Estimated by a model fitted to DFT

We ran estimated r²SCAN+rVV10 on a chalcopyrite MgGeAs2(110)/hexagonal SrCuAs(10-12) stack and found that its work of separation W_sep is 1.23 J/m^2.
We ran estimated r²SCAN+rVV10 on a hexagonal Ti2InN(0001)/anti-ThCr2Si2-type Gd2BiO2(101) stack and found that its work of separation W_sep is 2.95 J/m^2.
We ran estimated r²SCAN+rVV10 on a tetragonal MnAl(001)/defect chalcopyrite ZnAl2Se4(100) stack (remark: this method failed a lab check: work of separation) and found that its work of separation W_sep is 1.29 J/m^2.
When Pbcn Mo2C(010) on Pbcn V2C(110) is calculated with estimated r²SCAN+rVV10, the work of separation W_sep is 5.45 J/m^2.